ML estimates for real and hypothetical materials (not first-principles results)

At the ML-r²SCAN level, cadmium sulfide (000-1) with a PtSn overlayer shows an interface energy of 0.89 J/m². At the ML-r²SCAN level, aluminum phosphide (110) with a ScCu overlayer shows an interface energy of -0.57 J/m². According to ML-r²SCAN, YRh2 on AlGaN2(10-10) has an interface energy of 1.00 J/m². According to ML-r²SCAN, diamond(001) with an AuGa2 overlayer has an interface energy of 4.03 J/m². At the ML-r²SCAN level, 6H-SiC(000-1) with a HfNi2Ga overlayer shows an interface energy of 1.41 J/m². At the ML-r²SCAN level, Ru on GaN(000-1) shows an interface energy of 2.30 J/m². According to ML-r²SCAN, zinc telluride (110) with a molybdenum overlayer has an interface energy of 1.60 J/m². At the ML-r²SCAN level, Cd2SeTe(110) with a titanium nitride overlayer shows an interface energy of 1.56 J/m².